Ga₂SrN₂ in R3̄m | ML-DFT-r2SCAN | electron effective mass m*: 0.169 m_e
Li2AcCu9 in R-3m, (01-18) surface | ML-DFT-r2SCAN | E_vac − EF: 3.50 eV